Estimates for ideal, clean interfaces

## P4/mmm BaNb7O9(001) on Fm-3m MgO(100)
surrogate r2SCAN+rVV10 results
remark: this method failed a lab check: work of separation
W$_{sep}$: 1.8 J m⁻²

## film of P6$_{3}$/mmc AuSn(0001) on P2$_{1}$/c BaO$_{2}$H$_{2}$(001)
surrogate r2SCAN+rVV10 results
remark: this method failed a lab check: work of separation
W$_{sep}$: 0.6 J m⁻²

## film of P$\bar{6}$m2 WN(10$\bar{1}$2) on Pnma Ni$_{2}$Si(101)
surrogate r2SCAN+rVV10 results
W$_{sep}$: 4.5 J m⁻²

## Pm-3m LaZn(111) on P-421m BaTe3(101)
surrogate r2SCAN+rVV10 results
remark: this method failed a lab check: work of separation
W$_{sep}$: 2.4 J m⁻²

## ZrSi(111) with a Li(110) overlayer
surrogate r2SCAN+rVV10 results
remark: this method has passed no lab check, and failed one on pairs that react
W$_{sep}$: 1.9 J m⁻²

## film of Fm$\bar{3}$m NaF(100) on I$\bar{4}$2d CuGaS$_{2}$(110)
surrogate r2SCAN+rVV10 results
W$_{sep}$: 0.3 J m⁻²

## film of P6/mmm ScB$_{2}$(0001) on I$\bar{4}$ Ni$_{3}$P(101)
surrogate r2SCAN+rVV10 results
W$_{sep}$: 3.9 J m⁻²

## film of F$\bar{4}$3m ZnSe(110) on P6$_{3}$/mmc CaIn$_{2}$P$_{2}$(10$\bar{1}$0)
surrogate r2SCAN+rVV10 results
W$_{sep}$: 0.7 J m⁻²

## film of P4/mmm FePd(001) on P6/mmm FeSn(10$\bar{1}$0)
surrogate r2SCAN+rVV10 results
W$_{sep}$: 3.4 J m⁻²

## film of P$\bar{4}$m2 InGaAs$_{2}$(100) [zincblende (110)] on F$\bar{4}$3m CdSe(100)
surrogate r2SCAN+rVV10 results
W$_{sep}$: 0.9 J m⁻²

## film of Pm$\bar{3}$m MgPd(110) on Fm$\bar{3}$m Co$_{2}$MnSi(110)
surrogate r2SCAN+rVV10 results
W$_{sep}$: 3.2 J m⁻²

## film of Fm$\bar{3}$m Co$_{2}$MnGa(100) on Pm$\bar{3}$m Ti$_{3}$AlN(100)
surrogate r2SCAN+rVV10 results
W$_{sep}$: 5.3 J m⁻²

## film of R$\bar{3}$m Ca$_{2}$PI(10$\bar{1}$4) on I$\bar{4}$ ZnIn$_{2}$Te$_{4}$(001)
surrogate r2SCAN+rVV10 results
W$_{sep}$: 0.8 J m⁻²

## film of Pm$\bar{3}$m ZrIr$_{3}$(111) on C2/m TaTe$_{2}$(20$\bar{1}$)
surrogate r2SCAN+rVV10 results
W$_{sep}$: 1.7 J m⁻²

## film of Fm$\bar{3}$m VH$_{2}$(110) on F$\bar{4}$3m TiPtGe(110)
surrogate r2SCAN+rVV10 results
remark: this method failed a lab check: work of separation
W$_{sep}$: 3.1 J m⁻²

## film of P4/nmm HfSiS(001) on Fm$\bar{3}$m NaF(100)
surrogate r2SCAN+rVV10 results
remark: this method failed a lab check: work of separation
W$_{sep}$: 0.3 J m⁻²

## film of R$\bar{3}$c LaCuO$_{3}$(01$\bar{1}$2) on P4$_{2}$/nmc ZrO$_{2}$(100)
surrogate r2SCAN+rVV10 results
remark: this method failed a lab check: work of separation
W$_{sep}$: 1.6 J m⁻²

## Pm-3m HfIr3(100) on P4/nmm AgLaOS(001)
surrogate r2SCAN+rVV10 results
remark: this method failed a lab check: work of separation
W$_{sep}$: 2.6 J m⁻²

## Ta$_{2}$O$_{5}$(111) with a Ce(111) overlayer
surrogate r2SCAN+rVV10 results
remark: this method failed a lab check: a work of adhesion's change between two substrates
W$_{sep}$: 2.1 J m⁻²

## film of Pmmn Ag$_{3}$Sn(001) on I4/mmm SrGa$_{4}$(112)
surrogate r2SCAN+rVV10 results
W$_{sep}$: 1.3 J m⁻²

## film of P6$_{3}$/mmc Zr$_{2}$InN(0001) on Fm$\bar{3}$m ZrB$_{12}$(111)
surrogate r2SCAN+rVV10 results
W$_{sep}$: 5.9 J m⁻²

## film of P6/mmm ZrB$_{2}$(0001) on Pm$\bar{3}$m ZrRu(110)
surrogate r2SCAN+rVV10 results
W$_{sep}$: 5 J m⁻²

## film of Cmcm NbB(010) on P2$_{1}$3 RuSi(110)
surrogate r2SCAN+rVV10 results
remark: this method failed a lab check: work of separation
W$_{sep}$: 4.8 J m⁻²

## film of Pm$\bar{3}$m ZrIr$_{3}$(111) on P6$_{3}$/mmc Ti(10$\bar{1}$0)
surrogate r2SCAN+rVV10 results
W$_{sep}$: 5.2 J m⁻²

## film of P6/mmm YCo$_{5}$(10$\bar{1}$0) on Fm$\bar{3}$m TiN(100)
surrogate r2SCAN+rVV10 results
W$_{sep}$: 2.8 J m⁻²

## film of Pmmn CuTe(001) on Pnma Ni$_{3}$B(010)
surrogate r2SCAN+rVV10 results
W$_{sep}$: 1.8 J m⁻²

## film of P6/mmm YB$_{2}$(11$\bar{2}$0) on P6$_{3}$mc MoN(10$\bar{1}$0)
surrogate r2SCAN+rVV10 results
W$_{sep}$: 3.3 J m⁻²

## Fm-3m LaH2(111) on Fm-3m Ag(100)
surrogate r2SCAN+rVV10 results
W$_{sep}$: 1.6 J m⁻²

## film of P6$_{3}$/mmc Lu(10$\bar{1}$0) on C2/m TaAs$_{2}$(20$\bar{1}$)
surrogate r2SCAN+rVV10 results
W$_{sep}$: 3.3 J m⁻²

## P4bm Ba2TiSi2O8(100) on Pnma Ca2Ge(100)
surrogate r2SCAN+rVV10 results
W$_{sep}$: 1 J m⁻²

## film of F$\bar{4}$3m ScPdSb(110) on I4$_{1}$/amd YPO$_{4}$(100)
surrogate r2SCAN+rVV10 results
W$_{sep}$: 1.5 J m⁻²

## film of Fm$\bar{3}$m Ag(111) on R$\bar{3}$ CaPtF$_{6}$(01$\bar{1}$2)
surrogate r2SCAN+rVV10 results
remark: this method failed a lab check: work of separation
W$_{sep}$: 0.8 J m⁻²